Machine-learning estimates for materials that may not exist

crystal & space group & functional & r2SCAN gap with the coupling [eV] \\
\hline
CsTlIrF6 & P312 & ML-r2SCAN + SOC & 0.54 \\
monoclinic B$_{9}$H$_{15}$NO$_{7}$ & P2$_{1}$, monoclinic & ML-r2SCAN + SOC & 5.44 \\
Rb2TiW3O12 & C2 & ML-r2SCAN + SOC & 3.14 \\
tetragonal GaLiBe$_{2}$Se$_{4}$ & I-42m, tetragonal & ML-r2SCAN + SOC & 2.85 \\